Rough figures, taken from calculations and perturbed at random

With approximate HSE06, we obtain for a vacancy of O next to a vacancy of O in quartz-type GeO2 a 0/-1 thermodynamic level below the CBM of 0.45 eV.

With approximate HSE06, we obtain for the Si_i defect immediately neighbouring Al occupying one Si site in silicon (remark: Al_Si–Si_i(+1) has rearranged away from the named sites) a binding energy (positive if they attract) (between neutral defects) of 1.98 eV.

Calculations on a Cd_Ga substitution beside substitutional Be on the Ga sublattice in wurtzite GaN with approximate HSE06 yield a binding energy (positive if they attract) (Be_Ga(-1) + Cd_Ga(0) → Be_Ga–Cd_Ga(-1)) of 0.11 eV.

Calculations on a complex of lanthanum in place of one strontium atom and a missing strontium atom in tetragonal SrTiO3 with approximate HSE06 (remark: sensitive to the host's soft mode; the perfect host can distort, which the reference lacks) yield a fixed-charge binding energy for La_Sr(+1) + v_Sr(-2) → La_Sr–v_Sr(-1) of -0.15 eV.

Calculations on Al on Si's site next to Cl on C's site in 4H-SiC in P63mc with approximate HSE06 yield a defect-pair binding energy for Al_Si(-1) + Cl_C(-1) → Al_Si–Cl_C(-2) of 0.73 eV.

With approximate HSE06, we obtain for the C_N-Ti_Si complex in β-Si3N4 a charge-conserving binding energy for C_N(+1) + Ti_Si(0) → C_N–Ti_Si(+1) of -0.21 eV.

With approximate r2SCAN, we obtain for Fe in interstitial configuration in charge state +1 in InGaAs2 (ordered zinc-blende, unpaired electrons: 3) (remark: The search reached its limit of time before it had tried every likely hop, so a lower path is likelier than usual) an energy barrier for diffusion (excluding formation) (within the (0 0 1) plane) of 0.23 eV.

Calculations on a complex of one N atom in place of a host O atom and the Y-on-Hf substitution at nearest-neighbour separation in monoclinic HfO2 in P21/c with approximate HSE06 (remark: the host may rearrange around N_O–Y_Hf(+5); N_O–Y_Hf(+5) may not be converged; N_O(+5) may not be converged) yield a reaction energy gain for N_O(+5) + Y_Hf(0) → N_O–Y_Hf(+5) of 1.74 eV.